Calculated results with some random noise added

compound  symmetry  case  method  remark  result
rhombohedral YOF  -  Ta_int, q = +5  approximate r2SCAN  In r2SCAN a form with the displaced host atom further from the guest, or the host further rearranged, lies up to 0.3 eV below the lowest compact form; In r2SCAN the search met a form with two or more host atoms on other elements' sites, 3.6 eV under the path's top; The r2SCAN search in 96 sites also met a path whose top is at only about 2.0 eV  migration barrier (within the (0 0 1) plane) 3.31 eV
zinc-blende ZnS  -  diffusing Li interstitials in the +1 charge state  approximate r2SCAN  -  activation energy for migration (in all three dimensions) 0.64 eV
Y2O3  Ia-3  interstitial H diffusion, bixbyite, charge +1  approximate r2SCAN  -  migration energy (in all three dimensions) 0.85 eV
LaAlO3  R-3c  interstitial S atom [-2], rhombohedral  approximate r2SCAN  -  energy barrier for diffusion (excluding formation) (in all three dimensions) 2 eV
Y3Al5O12  Ia-3d  +1 state of the K interstitial, garnet  approximate HSE06  1 of the search's elastic bands or relaxations gave no result, which could hide a lower path  hopping barrier for long-range diffusion (in all three dimensions) 0.96 eV
GaP  F-43m  O_i^0, zinc-blende  approximate r2SCAN  -  diffusion barrier (in all three dimensions) 2.09 eV
zinc-blende CdTe  -  diffusing Ru interstitials [+2], unpaired electrons: 4  approximate r2SCAN  The search reached its limit of time before it had tried every likely hop, so a lower path is likelier than usual  kinetic barrier to long-range diffusion (in all three dimensions) 0.92 eV
Al2O3  -  interstitial Au atoms [+1], θ-phase  approximate r2SCAN  -  rate-limiting migration barrier (along [0 1 0]) 0.29 eV
Sc2O3  Ia-3  -1 state of As interstitial, bixbyite  approximate r2SCAN  -  migration barrier (in all three dimensions) 0.99 eV
germanium  -  Ni(i)^0  approximate HSE06  -  migration barrier (in all three dimensions) 0.3 eV
GeO2  -  P atom at an interstitial site in charge state -1, α-quartz  approximate HSE06  In r2SCAN a form with the displaced host atom further from the guest, or the host further rearranged, lies up to 0.3 eV below the lowest compact form  rate-limiting migration barrier (in all three dimensions) 2.03 eV
diamond  -  interstitial Au [+1]  approximate r2SCAN  -  activation energy for migration (in all three dimensions) 5.14 eV
BN  -  Ag_int [+1], zinc-blende  approximate r2SCAN  -  energy barrier for diffusion (excluding formation) (in all three dimensions) 1.53 eV
ZnSe  F-43m  Sc(Zn) diffusing via V(Zn) with charge -1, zinc-blende  approximate r2SCAN  -  kinetic barrier to long-range diffusion (in all three dimensions) 1.34 eV
YF3  Pnma  +4 state of diffusing Hf interstitials, orthorhombic  approximate HSE06  The lowest form's or the saddle's largest moves, in the smaller cell and then in HSE06, add up to over 0.8 Å, so HSE06's value is less sure  long-range migration barrier (along [0 1 0]) 2.03 eV